# Surrogate-model predictions for known or invented materials

crystal, symmetry, functional, remark, highest-frequency Γ mode without LO–TO splitting [cm-1]
BaB2N2F2, P-3, ML-r2SCAN meta-GGA, without LO-TO splitting, 1403
Lu2ZnGeS6, P21/c, ML-HSE06 hybrid DFT, without LO-TO splitting, 402
FeRh2B2Ge, I4/mmm, ML-r2SCAN meta-GGA, without LO-TO splitting, 665
AgSb2OF5, P21/c, ML-r2SCAN+rVV10, without LO-TO splitting, 681
K4P2S6·4H2O, #14, ML-r2SCAN meta-GGA, without LO-TO splitting, 3578
LiCoS2, #166, ML-r2SCAN meta-GGA, without LO-TO splitting, 384
HgThV2O8, #119, ML-r2SCAN meta-GGA, without LO-TO splitting, 909
ZnIn7W14O54, #2, ML-r2SCAN meta-GGA, without LO-TO splitting, 985
La2HfSe5, #62, ML-r2SCAN0, without LO-TO splitting, 226
CuZnF4, #82, ML-r2SCAN meta-GGA, without LO-TO splitting, 555
MgNbOsAl, F-43m, ML-r2SCAN meta-GGA, without LO-TO splitting, 365
PtCdOCl2, #115, ML-r2SCAN meta-GGA, without LO-TO splitting, 632
Lu2SeS2, #71, ML-r2SCAN+rVV10, without LO-TO splitting, 302
La3MgBi5, #193, ML-r2SCAN+rVV10, without LO-TO splitting, 214
Be3Rh, #221, ML-r2SCAN meta-GGA, without LO-TO splitting, 597
InY7O12, #1, ML-r2SCAN meta-GGA, without LO-TO splitting, 591
TaMn2AgSe7, P4/mmm, ML-r2SCAN+rVV10, without LO-TO splitting, 279
MnZrSe3, #2, ML-r2SCAN+rVV10, without LO-TO splitting, 244
La2OS2, #62, ML-r2SCAN+rVV10, without LO-TO splitting, 468
Rb2NaCoF6, #1, ML-r2SCAN+U, without LO-TO splitting, 527
In(NH3)(NH2)F2, P21/c, ML-r2SCAN+rVV10, without LO-TO splitting, 3564
Cs3Y2NpS6, C2/m, ML-r2SCAN+rVV10, without LO-TO splitting, 284
Y2Te3, #206, ML-r2SCAN+rVV10, without LO-TO splitting, 184
SrNdGaO4, I4mm, ML-r2SCAN meta-GGA, without LO-TO splitting, 660
FeSnF6, #12, ML-r2SCAN+U, without LO-TO splitting, 616
FeZr6SbO16, Pmmm, ML-r2SCAN+U, without LO-TO splitting, 785
Mn3V2Zn9ReN12, #119, ML-r2SCAN meta-GGA, without LO-TO splitting, 812
RaZr6O13, P-1, ML-r2SCANh, without LO-TO splitting, 787
Ba2CaHfS5, #36, ML-r2SCAN+rVV10, without LO-TO splitting, 372
Ra2AcNbO6, #12, ML-HSE06 hybrid DFT, without LO-TO splitting, 774
La3InS6, #2, ML-r2SCAN+rVV10, without LO-TO splitting, 328
Bi12CrO20, #197, ML-r2SCAN meta-GGA, without LO-TO splitting, 721